Neural-network predictions for real and hypothetical materials:

## NaAg3Ta4O12 in R3c
ML-r2SCAN shifted to the HSE06 gap results
predicted absorption onset relative to the band gap: 0.251 eV

## Ca2VPSO9 in P31c, no. 159
ML-r2SCAN+U shifted to the HSE06 gap results
predicted absorption onset relative to the band gap: 0.137 eV

## Ba3Ca3Sb4As2 in C2/m, no. 12
ML-r2SCAN+rVV10 shifted to the HSE06 gap results
predicted absorption onset relative to the band gap: 0.549 eV

## Ag3AsSe3 in P2_13, no. 198
ML-r2SCAN+rVV10 shifted to the HSE06 gap results
predicted absorption onset relative to the band gap: 0.163 eV